Machine-learning estimates, not calculations

Within surrogate HSE06, a substitutional Si impurity neighboring the vanadium interstitial in cubic diamond (C) is found to have a binding energy E_b (Si(C)⁰ + vanadiumᵢ⁺ → (Si(C)-vanadiumᵢ)⁺, isolated defects minus complex) of 0.47 eV.
Be on In's site next to Ga on P's site in zinc-blende InP (F-43m) was studied in ML-estimated HSE06, where its binding energy E_b (Be(In)⁻ + Ga(P)⁰ → (Be(In)-Ga(P))⁻, isolated defects minus complex) equals 0.48 eV.
Within estimated HSE06, a Sc–Cr defect pair (Sc(Ga)–Crᵢ) in alpha-GaN is found to have a binding energy E_b (Sc(Ga)⁰ + Crᵢ³⁺ → (Sc(Ga)-Crᵢ)³⁺, isolated defects minus complex) of 0.27 eV.
Within surrogate HSE06, a C–Lu defect pair (C(Hf)–Lu(Hf)) in monoclinic HfO₂ (remark: shallow levels aren't counted) is found to have a (−/3−) defect level above the top of the valence band of 4.43 eV.
A Pd–Ni defect pair (Pd(Si)–Niᵢ) in c-Si was studied in surrogate HSE06 (remark: shallow levels aren't counted), where its (+/0) defect level below the bottom of the conduction band equals 0.87 eV.
A Be–H defect pair (Beᵢ–Hᵢ) in diamond-cubic Ge (Fd-3m, cubic) was studied in estimated HSE06, where its binding energy E_b (neutral pair from neutral constituents, isolated defects minus complex) equals 1.67 eV.
W migration by the interstitial mechanism in HfSiO4 (I41/amd) (zircon-type, charge +4) was studied in estimated r2SCAN, where its migration barrier equals 1.3 eV.
An In–H defect pair (In(La)–Hᵢ) in A-type La₂O₃ was studied in ML-estimated HSE06, where its binding energy E_b (In(La)⁰ + Hᵢ⁻ → (In(La)-Hᵢ)⁻, isolated defects minus complex) equals 0.33 eV.
An O–Sn defect pair (O(Ge)–Sn(Si)) in zinc-blende SiGe (F-43m, cubic) (ordered mixed crystal) was studied in ML-HSE06 (remark: shallow levels aren't counted), where its (0/−) defect level below the bottom of the conduction band equals 0.01 eV.
An Al–Si defect pair (Al(In)–Si(Zn)) in InGaZnO₄ (P2/m, monoclinic) (ordered mixed crystal) was studied in ML-predicted HSE06, where its binding energy E_b (neutral pair from neutral constituents, isolated defects minus complex) equals 0.04 eV.
Within ML-estimated HSE06, a P–Cu defect pair (P(O)–Cuᵢ) in quartz (SiO₂) (P3₂21, trigonal) is found to have a binding energy E_b (neutral pair from neutral constituents, isolated defects minus complex) of 4.49 eV.
Within surrogate HSE06, N on O's site next to Ti on In's site in bixbyite In2O3 (Ia-3) (remark: shallow levels aren't counted) is found to have a (5+/4+) defect level above the top of the valence band of 0.61 eV.
A Fe–S defect pair (Fe(Al)–S(N)) in 2H-AlN was studied in surrogate HSE06, where its binding energy E_b (Fe(Al)⁻ + S(N)⁰ → (Fe(Al)-S(N))⁻, isolated defects minus complex) equals 0.93 eV.
A Cl–Ga defect pair (Cl(S)–Ga(Mo)) in molybdenite (MoS₂) (P6₃/mmc, hexagonal) was studied in ML-predicted HSE06 (remark: shallow levels aren't counted), where its (−/2−) defect level below the bottom of the conduction band equals 0.57 eV.
A Te–Cu defect pair (Te(C)–Cuᵢ) in 4H-SiC was studied in surrogate HSE06, where its binding energy E_b (E_F at the CBM, isolated defects minus complex) equals 0.56 eV.
Diffusion of interstitial Mo in zinc-blende GaP (F-43m, cubic) (charge state +3) was studied in estimated HSE06, where its migration barrier equals 1.86 eV.
Within surrogate HSE06, a C–Nb defect pair (C(O)–Nb(Ti)) in tetragonal SrTiO₃ is found to have a binding energy E_b (C(O)²⁻ + Nb(Ti)⁺ → (C(O)-Nb(Ti))⁻, isolated defects minus complex) of 0.16 eV.
Within ML-r2SCAN, vacancy-mediated Se diffusion on the N sublattice in hexagonal BN (P6₃/mmc, hexagonal) (charge state 0) is found to have a migration barrier of 6 eV.
Within surrogate HSE06, a Zn–N defect pair (Zn(Hf)–Nᵢ) in HfZrO₄ (Pc, monoclinic) (ordered mixed crystal) (remark: shallow levels aren't counted) is found to have a (3+/+) defect level above the top of the valence band of 1.3 eV.
Diffusion of interstitial Te in rutile GeO₂ (P4₂/mnm, tetragonal) (charge state +2) was studied in ML-r2SCAN, where its migration barrier equals 1.33 eV.
A Ge–Na defect pair (Ge(Al)–Naᵢ) in sapphire (Al₂O₃) was studied in ML-estimated HSE06, where its binding energy E_b (Ge(Al)⁻ + Naᵢ⁻ → (Ge(Al)-Naᵢ)²⁻, isolated defects minus complex) equals 1.99 eV.
Within ML-HSE06, As migration by the interstitial mechanism in TiO2 (P42/mnm) (rutile, charge -1) is found to have a migration barrier of 0.8 eV.
Within ML-HSE06, In on Mg's site next to O on Mg's site in MgO (Fm-3m) is found to have a binding energy E_b (In(Mg)⁺ + O(Mg)²⁻ → (In(Mg)-O(Mg))⁻, isolated defects minus complex) of 1.42 eV.
Within ML-r2SCAN, diffusion of interstitial In in zircon-type ZrSiO₄ (I4₁/amd, tetragonal) (charge state +3) is found to have a migration barrier of 0.37 eV.
Within estimated HSE06, an As–Si defect pair (As(Se)–Si(W)) in 2H-WSe₂ (remark: shallow levels aren't counted) is found to have a (2−/3−) defect level above the top of the valence band of 1.37 eV.
Within estimated HSE06, As on Ga's site next to Li on Ga's site in β-Ga2O3 (C2/m) (remark: shallow levels aren't counted) is found to have a (0/2−) defect level above the top of the valence band of 3.76 eV.
Within estimated HSE06, a Be–Fe defect pair (Beᵢ–Feᵢ) in α-SnO (P4/nmm, tetragonal) (remark: shallow levels aren't counted) is found to have a (4+/2+) defect level above the top of the valence band of 0.04 eV.
Within estimated r2SCAN, vacancy-mediated Ge diffusion on the Nb sublattice in bcc Nb (Im-3m, cubic) is found to have a migration barrier of 1 eV.
Within surrogate r2SCAN, Ag migration by the vacancy mechanism in NiSi2 (Fm-3m) (fluorite-type, on Si's site, paired with a vacancy of Si) is found to have a migration barrier of 1.79 eV.
Within ML-HSE06, a S–Sc defect pair (S(O)–Sc(Zr)) in monoclinic ZrO₂ (P2₁/c, monoclinic) (remark: shallow levels aren't counted) is found to have a (5+/3+) defect level above the top of the valence band of 1.18 eV.
A C–H defect pair (Cᵢ–Hᵢ) in ceria (CeO₂) was studied in ML-predicted HSE06 (remark: shallow levels aren't counted), where its (+/−) defect level above the top of the valence band equals 2.8 eV.
A P–Be defect pair (P(S)–Beᵢ) in sphalerite (ZnS) was studied in ML-predicted HSE06, where its binding energy E_b (neutral pair from neutral constituents, isolated defects minus complex) equals 2.57 eV.